Machine-learning estimates, not calculations

ML-predicted r2SCAN gives Co_i, q = +2 in HfO2 (polar orthorhombic) a long-range migration barrier of 2.76 eV.

surrogate r2SCAN gives the Ta interstitial, q = +3 in SiC (P63mc) (4H) a diffusion barrier of 2.19 eV.